At the ML-r2SCAN+rVV10 level, amorphous P–B–Ba–O (22.5 at.% P, 7.5 at.% B, 1.2 at.% Ba and 68.8 at.% O) (remark: a learned potential made the glass) shows a per-atom formation energy of -2.35 eV per atom.

At the ML model of a dielectric-dependent hybrid+SOC level, K0.5Ag0.5NbO3/PbHfO3, coherently strained to (001)-oriented Ba0.5Sr0.5TiO3 (remark: this method failed a lab check) shows an E_v(K0.5Ag0.5NbO3) - E_v(PbHfO3) of -0.41 eV.

At the ML-HSE06+SOC level, In0.1875Al0.5625Ga0.25P/Al0.5625Ga0.4375P, coherently strained to (001)-oriented GaP (remark: this method failed a lab check) shows an E_v(In0.1875Al0.5625Ga0.25P) - E_v(Al0.5625Ga0.4375P) of 0.09 eV.

At the ML-r2SCAN meta-GGA level, BeGeN2 (Pna21) (remark: without LO-TO splitting) shows a highest Γ-point phonon frequency of 870 cm^-1.

At the ML model of a learned potential level, amorphous Si–La–O–N (34.2 at.% Si, 3.4 at.% La, 40.6 at.% O and 21.9 at.% N) shows a density of 3.00 g/cc.

At the ML-r2SCAN+U+rVV10 level, Ag6CuF12 (C2/c) shows a compression modulus of 66 GPa.

At the ML-r2SCAN meta-GGA level, Al solute in Ru at 700 K shows a GB segregation free energy of -0.36 eV.

At the ML-GW (G₀W₀@r2SCAN) level, LiBH3 (P21/c, #14) shows a predicted E_gap of 8.39 eV.